Surrogate-model predictions

Compound & Symmetry & System & Theory & Remark & Result \\
\hline
hexagonal La2O3 & - & complex of substitutional C on the La sublattice and an O atom occupying a La site & surrogate HSE06 & shallow levels aren't counted & -4/-6 charge-state transition energy above the VBM 4.47 eV \\
BN & F-43m & first-neighbour pair formed by Cr at an interstitial site and C on the B sublattice & ML-predicted HSE06 & shallow levels aren't counted & thermodynamic charge transition level (+3/+2) from the valence band 1.25 eV \\
4H-SiC & P63mc & Si on the C sublattice next to a vacancy left by a missing C atom & estimated HSE06 & shallow levels aren't counted & +1/0 level relative to the VBM 1.52 eV \\
wurtzite AlN & P63mc & As on Al's site next to Ge on Al's site & ML-predicted HSE06 & shallow levels aren't counted & E(-1/-3) − E_VBM 5.32 eV \\
monoclinic HfO2 & P21/c & I substituting for O directly beside an interstitial H atom & ML-predicted HSE06 & shallow levels aren't counted & transition level for +6/+4 relative to the VBM 0.21 eV \\
anatase TiO2 & I41/amd & Y on Ti's site next to interstitial C & ML-predicted HSE06 & shallow levels aren't counted & position of the +3/+1 level above the VBM 2.97 eV \\
monoclinic ZrO2 & P21/c & Y_Zr-Li_i pair & ML-HSE06 & shallow levels aren't counted & +1/0 level relative to the VBM 0.34 eV \\
wurtzite GaN & - & Be occupying one Ga site and the O_i defect on neighbouring sites & estimated HSE06 & shallow levels aren't counted & ε(0/-1) referenced to the valence band edge 1.11 eV \\
2H-MoS2 & - & one Cl atom in place of a host S atom next to Mo at an interstitial site & surrogate HSE06 & shallow levels aren't counted & energy of the +1/0 transition above the valence band top 1.19 eV \\
zircon (ZrSiO4) & - & nearest-neighbour pair of Al substituting for Zr and the Sb_Si substitutional defect & ML-HSE06 & shallow levels aren't counted & location of ε(0/-2) above the valence band edge 5 eV \\
Cu2O & Pn-3m & Sb on Cu's site next to interstitial H & surrogate HSE06 & shallow levels aren't counted & transition level above valence band (0/-1) 1.98 eV \\
diamond cubic Si & - & interstitial Fe next to interstitial Ni & ML-predicted HSE06 & shallow levels aren't counted & transition level above valence band (+1/0) 0.74 eV \\
C & Fd-3m & Cl at an interstitial site in the first coordination shell of Be substituting for C & ML-predicted HSE06 & shallow levels aren't counted & position of the 0/-1 level above the VBM 2.09 eV \\
β-Ga2O3 & - & yttrium atom occupying a gallium site beside carbon substituting for oxygen & ML-predicted HSE06 & shallow levels aren't counted & transition level above valence band (+2/+1) 2.43 eV \\
β-Si3N4 & - & nearest-neighbour pair of La occupying one Si site and the Sn-on-Si substitution & surrogate HSE06 & shallow levels aren't counted & -1/-2 charge-state transition energy above the VBM 5.4 eV \\
quartz-type GeO2 & - & Mn on Ge's site next to a vacancy of O & ML-HSE06 & shallow levels aren't counted & E(+2/+1) − E_VBM 2.08 eV \\